Approximate values: calculated results with some random noise added.

The approximate r²SCAN+rVV10 with HSE06 band edges number for the electron barrier of the Pt(111)/wolframite-structured InTaO$_4$(010) interface is about 2.21 eV.
For the Ni(111)/spinel-structured MgAl$_2$O$_4$(001) interface, the electron barrier at the approximate r²SCAN+rVV10 with HSE06 band edges level of theory is about 3.8 eV.
Density functional theory with approximate r²SCAN+rVV10 with HSE06 band edges puts the electron barrier for the orthorhombic ZrSi(010)/tetragonal Si$_3$Ge(110) [diamond structure (100)] contact (remark: this method failed a lab check: a barrier's change between two metals on one substrate) at about 0.21 eV.
The table lists the approximate r²SCAN+rVV10 with HSE06 band edges electron barrier for the cubic ZrN(100)/trigonal La$_2$O$_3$(0001) contact (remark: this method failed a lab check: a barrier's change between two metals on one substrate) as about 1.37 eV.
We consider the Pt(111)/wurtzite-structured AlN(11−20) interface, for which the approximate r²SCAN+rVV10 with HSE06 band edges electron barrier is about 3.88 eV.
Applied to Im-3m Li(100) on Fm-3m Na2Se(111) (remark: this method failed a lab check: a barrier's change between two metals on one substrate), approximate r²SCAN+rVV10 with HSE06 band edges gives the electron barrier as -0.16 eV.
For the electron barrier of the GaSe monolayer/Cu(100) interface (remark: this method failed a lab check: a barrier's change between two contacts, against spectra), approximate r²SCAN+rVV10 with HSE06 band edges yields about 1.16 eV.
The electron barrier for the 6H-SiC(000-1)–ScGa$_3$ interface (remark: this method failed its lab check), according to approximate r²SCAN with HSE06 band edges, is about 1.7 eV.
For YNi on 3C-SiC(110) (remark: this method failed its lab check), the electron barrier expected from approximate r²SCAN with HSE06 band edges is about 0.33 eV.
For the AlN(10-10)–ErPt$_3$ interface (remark: this method failed its lab check; 4f levels left out), the electron barrier expected from approximate r²SCAN with HSE06 band edges is 2.91 eV.
The approximate r²SCAN+rVV10 with HSE06 band edges data give the electron barrier for the GaSe monolayer/Bi(0001) interface (remark: this method failed a lab check: a barrier's change between two contacts, against spectra) as 0.5 eV.
As for the tetragonal TiAlN$_2$(001) [rock salt (100)]/tetragonal SnO(001) contact (remark: this method failed a lab check: a barrier's change between two metals on one substrate), the electron barrier with approximate r²SCAN+rVV10 with HSE06 band edges comes out at 0.1 eV.
We consider the GaN(000-1)–RhTe interface (remark: this method failed its lab check), for which the approximate r²SCAN with HSE06 band edges electron barrier is about 1.43 eV.
